A fitted model's guesses for materials that may not exist (not first-principles results)

ML-r2SCAN run on amorphous Zr0.49Ge0.32Nb0.15W0.04O2.115 (remark: a learned potential made the glass) finished: static dielectric constant = 15.8
ML-r2SCAN run on amorphous Si0.95Ta0.05OxNy (N/(N+O) = 0.3) (remark: a learned potential made the glass) finished: static dielectric constant = 5.60
ML-r2SCAN run on amorphous Hf0.79Ge0.21O2 (remark: a learned potential made the glass) finished: static dielectric constant = 16.3
ML-r2SCAN run on amorphous Si61B23Al11Ca5 oxide (remark: a learned potential made the glass) finished: static dielectric constant = 4.40
ML-r2SCAN run on amorphous Ni73Si27 oxynitride with 41% N (remark: a learned potential made the glass) finished: static dielectric constant = 11.8
ML-r2SCAN run on amorphous Ti0.63La0.37O1.815 (remark: a learned potential made the glass) finished: static dielectric constant = 26.6
ML-r2SCAN run on amorphous Ge25P18Se57 (remark: a learned potential made the glass) finished: static dielectric constant = 10.1
ML-r2SCAN run on amorphous Zr37Al37Sr21Ca5 oxynitride with 29% N (remark: a learned potential made the glass) finished: static dielectric constant = 15.5